ML estimates for real and hypothetical materials (not calculations):

Task: estimate the ML-r²SCAN+rVV10 result for Fm-3m ScB12(100) on I4/mcm SrS2(100).
Answer: shortest distance across 1.87 Å

Task: estimate the ML-DFT (r2SCAN) result for Ca₂Nd₃Se₃NF₄ (space group P4/nmm, tetragonal).
Answer: highest longitudinal phonon frequency at gamma 587 cm-1